Estimates for ideal, clean interfaces

{"compound": "Zn(0001) on MgF2(101)", "method": "surrogate r²SCAN+rVV10", "remark": "this method failed a lab check: a work of adhesion's change between two substrates", "interfacial work of separation [J m-2]": 0.3}
{"compound": "NiAl(111)/Li2Te(111)", "method": "surrogate r²SCAN+rVV10", "remark": "this method failed a lab check: work of separation", "interfacial work of separation [J m-2]": 1}
{"compound": "Mo2GaC(10-12)/TiO2(100) (P42/mnm)", "method": "surrogate r²SCAN+rVV10", "remark": "this method failed a lab check: work of separation", "interfacial work of separation [J m-2]": 1.5}
{"compound": "CuAlS2(110)/Cs2ZrCl6(110)", "method": "surrogate r²SCAN+rVV10", "interfacial work of separation [J m-2]": 0.4}
{"compound": "Cu3Au(111) on AlN(10−10)", "method": "surrogate r²SCAN+rVV10", "remark": "this method failed its lab check", "interfacial work of separation [J m-2]": 2}
{"compound": "Ta2B(001)/Os(0001)", "method": "surrogate r²SCAN+rVV10", "interfacial work of separation [J m-2]": 5.9}
{"compound": "Nb(110) on rutile-type GeO2(101)", "method": "surrogate r²SCAN+rVV10", "remark": "this method failed a lab check: a work of adhesion's change between two substrates", "interfacial work of separation [J m-2]": 4.5}
{"compound": "rhombohedral BaTiO3(11-20)/GdScO3(001)", "method": "surrogate r²SCAN+rVV10", "interfacial work of separation [J m-2]": 2.8}
{"compound": "InP(111)B/hexagonal CdS(0001)A", "method": "surrogate r²SCAN+rVV10", "interfacial work of separation [J m-2]": 2}
{"compound": "Al(001) on BaO(001)", "method": "surrogate r²SCAN+rVV10", "remark": "this method failed a lab check: a work of adhesion's change between two substrates", "interfacial work of separation [J m-2]": 1.1}
{"compound": "Ge(100)/CoAsS(010)", "method": "surrogate r²SCAN+rVV10", "interfacial work of separation [J m-2]": 1.7}
{"compound": "K(110) on ZrN(110) (rock salt structure)", "method": "surrogate r²SCAN+rVV10", "remark": "this method has passed no lab check, and failed one on pairs that react", "interfacial work of separation [J m-2]": 1}
{"compound": "Pd(100)/Tc(0001)", "method": "surrogate r²SCAN+rVV10", "interfacial work of separation [J m-2]": 4.6}
{"compound": "tetragonal MoO2(101)/LaBO3(100)", "method": "surrogate r²SCAN+rVV10", "remark": "this method failed a lab check: work of separation", "interfacial work of separation [J m-2]": 1.7}
{"compound": "Pm-3m SmRh(111) on I4/mmm KAgO(101)", "method": "surrogate r²SCAN+rVV10", "remark": "this method failed a lab check: work of separation", "interfacial work of separation [J m-2]": 1.4}
{"compound": "NiMnSb(110)/NbSi2(10-10)", "method": "surrogate r²SCAN+rVV10", "interfacial work of separation [J m-2]": 2.5}
{"compound": "GaPO4(0001)/MnTe(10-12)", "method": "surrogate r²SCAN+rVV10", "interfacial work of separation [J m-2]": 1.3}
{"compound": "P-3m1 Co2AlSi2(0001) on Fm-3m NaCl(100)", "method": "surrogate r²SCAN+rVV10", "remark": "this method failed a lab check: work of separation", "interfacial work of separation [J m-2]": 0.3}
{"compound": "InBr(010)/K2PdCl4(001)", "method": "surrogate r²SCAN+rVV10", "interfacial work of separation [J m-2]": 0.3}
{"compound": "Ag(100)/Sc2Te3(001)", "method": "surrogate r²SCAN+rVV10", "remark": "this method failed a lab check: work of separation", "interfacial work of separation [J m-2]": 0.9}
{"compound": "P63/mmc Ti2AlN(10-10) on Cmcm InVO4(010)", "method": "surrogate r²SCAN+rVV10", "remark": "this method failed a lab check: work of separation", "interfacial work of separation [J m-2]": 1.9}
{"compound": "R-3m LiPb(10-11) on Pnma Ca2SiO4(100)", "method": "surrogate r²SCAN+rVV10", "remark": "this method failed a lab check: work of separation", "interfacial work of separation [J m-2]": 1.2}
{"compound": "Fm-3m Co2FeAl(100) on P213 ZrOS(100)", "method": "surrogate r²SCAN+rVV10", "remark": "this method failed a lab check: work of separation", "interfacial work of separation [J m-2]": 2.7}
{"compound": "P63/mmc VP(10-10) on Cmcm SnSe(010)", "method": "surrogate r²SCAN+rVV10", "remark": "this method failed a lab check: work of separation", "interfacial work of separation [J m-2]": 0.5}